crystal; symmetry; method; result
ordered Cd₀.₅Zn₀.₅S; Pmc2₁; ML-r²SCAN; largest clamped film e31f 0.356 C/m²
Co₄Ga₅W; P4/mmm; ML-r²SCAN; elastic constant (C11) 271 GPa
Al₃₃Au₁₄Hf₂₁Zn; Pmmn; ML-r²SCAN; volume 17.5 Å³/atom
ScSi₂Y₂; Immm; ML-r²SCAN; universal anisotropy index 0.229